Calculated results with some random noise added

approximate HSE06 predicts that silicon-site boron complexed with a missing carbon atom in 4H-SiC (space group #186) has a (0/−) thermodynamic transition level below the conduction band edge of 0.72 eV. approximate HSE06 gives In on Hf's site next to Si on Hf's site in monoclinic HfO2 (space group P21/c) (remark: some electrons of In_Hf–Si_Hf(-2) may be the host's own; some electrons of In_Hf–Si_Hf(-3) may be the host's own) a (2−/3−) thermodynamic transition level above the valence band edge of 5.69 eV. approximate r2SCAN gives migration of the phosphorus interstitial in Al2 O3 (space group #12) (θ-phase, q=-1) (remark: The lowest form's or the saddle's largest moves, in the smaller cell and then in HSE06, add up to over 0.8 Å, so HSE06's value is less sure) a migration barrier Em in the [0 1 0] direction of 0.96 eV. approximate HSE06 predicts that aluminum-site boron complexed with aluminum-site gallium in 2H-AlN has an Eb for (B_Al-Ga_Al) (q = +1) formed from B_Al (q = +1) + Ga_Al (q = 0) (energy cost of separating the pair) of -0.01 eV. approximate HSE06 predicts that hafnium-site tantalum complexed with the oxygen self-interstitial in Hf1 O4 Zr1 (space group #7) (ordered alloy phase) has a (−/2−) thermodynamic transition level above the valence band edge of 4.17 eV.